Surrogate-model predictions

surrogate HSE06 predicts that the first-neighbour pair formed by Y substituting for Al and P substituting for O in α-Al2O3 (remark: shallow levels aren't counted) has a ε(+3/+2) − E_V of 2.11 eV.
ML-estimated HSE06 gives a complex of substitutional fluorine on the carbon sublattice and magnesium substituting for carbon in diamond (remark: shallow levels aren't counted) a thermodynamic charge transition level (+1/0) from the valence band of 1.63 eV.